Estimates, from a fitted model

Columns: ML-estimated formation enthalpy [eV/atom]; ML-estimated Debye temperature θ_D [kelvins]; ML-estimated thermal conductivity κ [W/(cm K)]; ML-estimated volume per atom [Å³]
Ag2TeO4, -0.75 210 0.015 14.01
K2Se5, -0.63 173 0.009 29.8
Lu5Tm11O24, -3.92 383 0.068 14.28
La(HS)3, -1.05 271 0.017 17.21
antimony(V) bromide, -0.47 107 0.0079 36.6
TaFe1.19Cr0.04Te3, -0.31 180 0.018 24.2
Tl2Cr3O10, -1.56 239 0.028 15.33
Cs3AgO2, -1.09 131 0.0066 29.1
Al11Fe4, -0.27 576 0.072 14.18
Ce2SnO5, -3.20 377 0.030 14.82
La2AlAg9, -0.21 201 0.17 20.4
CsAl2SbTe5, -0.62 138 0.0051 36.3
Dy3Tl5, -0.47 149 0.15 25.7
Cs2HfSe3, -1.57 131 0.0068 36.7
CoC2 [P42/mnm, #136], 0.28 738 0.40 8.33
ClAl3, -0.53 395 0.26 20.1
SbHBr4, -0.51 121 0.0059 29.6
Gd4In3Os2, -0.48 209 0.070 23.7
Cu0.828Ag0.092Co2.07S4, -0.50 354 0.051 15.31
Sc2H2C, -0.75 653 0.09 10.81
Si7SnS16, -0.78 263 0.031 24.5
CuAu5, -0.01 182 2.2 16.21
erbium orthoaluminate [Pnma, #62], -3.77 603 0.067 10.07
SrTe2O5, -1.79 248 0.016 17.11